Neural-network predictions for materials that may not exist (not calculations):

As in Cu at 800 K by ML-r2SCAN → free energy of grain boundary segregation -0.58 eV
GeSiTeSe3 in P1, no. 1, antisite Ge on the Se sublattice by ML-r2SCAN with HSE06 band edges (remark: further charges may be stable) → ε(0/+) − E_v 0.60 eV
Al3Ti5 in I4/mcm, no. 140 by ML-r2SCAN → shear modulus 62 GPa
P63/mmc WS2(0001) on Fm-3m CdO(100) by ML-r2SCAN+rVV10 with HSE06 band edges → valence-band edge of WS2 above that of CdO 0.11 eV
Pd2As on InP(001) by ML-r2SCAN with HSE06 band edges (remark: this method failed a lab check) → E_c − E_F at the interface 0.45 eV
In2Ti2O7 in C2/m, Al on Ti's site by ML-r2SCAN with HSE06 band edges (remark: further charges may be stable) → ε(−/0) − E_v 1.28 eV
(001)-oriented CdHgAsBr surface in P2/m, no. 10 by ML-r2SCAN+rVV10 → surface energy 0.23 J/m²
In0.8125Ga0.1875As/CdS on InAs0.8125Sb0.1875(001) by ML-HSE06+SOC (remark: this method failed a lab check) → valence-band edge of In0.8125Ga0.1875As above that of CdS 1.14 eV
Mg5CuB5Rh8Au in R3m, no. 160 by ML-r2SCAN → shear modulus 80 GPa
Mg3V2O8 (magnesium orthovanadate) in Cmce, no. 64, Mg diffusion via vacancies, ion charge: 2, path: the easiest by ML-r2SCAN on a learned potential's paths → migration energy ΔE_m 1.12 eV
Ba4Te2I3 in P-3m1, no. 164 by ML-r2SCAN → shear modulus 6.7 GPa
Ag3Sn2Al3 in C2/m by ML-r2SCAN+rVV10 → estimated E_g 0.00 eV
Ga2Ta in P6222, no. 180, migration of the Ga interstitial, path: the easiest by ML-r2SCAN on a learned potential's paths → migration energy ΔE_m 0.29 eV
junction between Ba0.5Ca0.5Hf0.25Ti0.75O3 and LaSc0.75Ga0.25O3, pseudomorphic on LaScO3(001) by an ML model of a dielectric-dependent hybrid+SOC (remark: this method failed a lab check) → valence-band edge of Ba0.5Ca0.5Hf0.25Ti0.75O3 above that of LaGa0.25Sc0.75O3 0.11 eV
Rb2CuC2O6 in Fdd2, no. 43 by ML-r2SCAN (remark: without LO-TO splitting) → highest optical phonon frequency at Γ 1517 cm^-1
junction between Ga0.625Al0.375Sb and GaP0.375As0.625, pseudomorphic on Ge(110) by ML-HSE06+SOC (remark: this method failed a lab check) → valence-band edge of Al0.375Ga0.625Sb above that of GaAs0.625P0.375 1.16 eV